Machine-learning estimates for materials that may not exist.

ML-DFT-r2SCAN predicts that C2 Cu3 Nb1 Te6 (#1) has a ρ(300 K) of 86 μΩ-cm. an ML model of the study of adsorption in HSE06+D4 (starting from r2SCAN+rVV10's structures) gives Ba1 Hg3 Te4(1 0 0) surface (#215) an energy change on sulfur adsorption using the HSE06 hybrid functional with Grimme's D4 dispersion of 0.55 eV. ML-DFT-PBEsol predicts that C3 P1 Sc6 (#11) has a bulk modulus B0 of 107 GPa. ML-DFT-r2SCAN gives Fe1 K3 Mo2 O9 (#63) a formation energy of -2.13 eV/atom. ML-HSE06 + spin-orbit coupling gives an In0.125Al0.3125Ga0.5625As/AlAs heterostructure, pseudomorphic on GaSb(001) (remark: this method failed a lab check) a CBM of the second layer relative to the first layer of 0.30 eV. ML-DFT-HSE06 predicts that KNa2PO2S2 (C2) has a predicted energy band gap of 4.62 eV. ML-DFT-r2SCAN gives amorphous Mo62Fe20Zr10W8 (remark: a learned potential made the glass) a formation energy per atom of 0.30 eV/atom. ML-r2SCAN+rVV10 predicts that Br4 Cl2 Cs2 Ti1 (#12) has an effective mass (holes) of 1.61 m_0. ML-r2SCAN+rVV10 predicts that Ga1 P1 S1 Zn1 (#2) (remark: without LO-TO splitting) has a highest-frequency Γ mode without LO–TO splitting of 395 1/cm. ML-DFT-r2SCAN gives BaMg(CO3)2 (R-3c) a total (electronic + ionic) dielectric constant of 9.8. ML-DFT-r2SCAN gives NbAsO5 (C2221) an ion-clamped dielectric constant (r²SCAN) of 4.16. ML-r2SCAN+rVV10 predicts that Cl6 Pt2 Zn1 (#148) has an effective mass of electrons of 2.62 m_0. ML-DFT-r2SCAN predicts that a dilute Si solute in bcc elemental tantalum has an impurity solution energy relative to its pure element of -0.68 eV. ML-r2SCAN with HSE06 band edges gives Mg on Li's site in LiAlGe (F-43m) (in the growth that favours it most) (remark: further charges may be stable) a defect formation energy at mid-gap of 0.39 eV. ML-DFT-r2SCAN gives a neutral O-site vacancy in C16H20N10O4S2Zn (#2) (O-rich growth conditions) a defect formation enthalpy ΔHf of 2.44 eV. ML-r2SCAN with HSE06 band edges predicts that N on Se's site in IrSbSe (P213) (in the growth that favours it most) (remark: further charges may be stable) has a defect formation energy at mid-gap of 3.80 eV. ML-r2SCAN and r2SCAN+rVV10 predicts that Na3PaGe2Te6 (C2/m) has a total (electronic + ionic) dielectric constant of 32.8. ML-DFT-r2SCAN gives Au1 C1 Nb2 (#166) a ρ(300 K) of 22.8 μΩ-cm. ML-DFT-r2SCAN predicts that B4 Ti1 V1 (#149) has a ρ(300 K) of 9.9 μΩ-cm. ML-r2SCAN+rVV10 gives tetragonal Ba2Nb5O9(001)/cubic GaP(110), lattice match 2 (remark: this method failed a lab check) a work of separation of 0.82 J/m². ML-r2SCAN+rVV10 gives As4 Cs2 Mg3 Si1 (#21) an effective mass (holes) of 0.92 m_0. ML-DFT-r2SCAN predicts that the (11-21) surface of Ca2Ru3Pt3B4 (P6/mmm) has a surface formation energy of 1.95 J/m². ML-DFT-r2SCAN predicts that 12H AlON polytypoid (Al6O3N4) (#194) (remark: without LO-TO splitting) has a highest-frequency Γ mode without LO–TO splitting of 910 1/cm. ML-r2SCAN+rVV10 predicts that fcc Au(100)/trigonal SrMg2Sb2(0001) (remark: this method failed a lab check) has a work of separation of 1.57 J/m².